Machine-learning estimates, not calculations

HfSiO$_4$ (I4$_1$/amd, no. 141), Al$_\text{Si}$–Mg$_\text{Si}$ complex by ML-hybrid DFT (HSE06) → pair binding energy (isolated defects minus complex) for Al$_\text{Si}$[-] + Mg$_\text{Si}$[-] -> (Al$_\text{Si}$–Mg$_\text{Si}$)[2-] -0.11 eV
4H-SiC (P6$_3$mc, no. 186), Al$_\text{Si}$–Fe$_\text{i}$ complex by surrogate hybrid DFT (HSE06) → pair binding energy (isolated defects minus complex) for neutral defects 2.74 eV
alpha-Al2O3 (R-3c), Sn on Al's site next to Zr on Al's site by ML-estimated hybrid DFT (HSE06) → pair binding energy (isolated defects minus complex) for neutral defects 2.07 eV
MgO, Te$_\text{O}$–V$_\text{O}$ complex by surrogate hybrid DFT (HSE06) → pair binding energy (isolated defects minus complex) for neutral defects 0.76 eV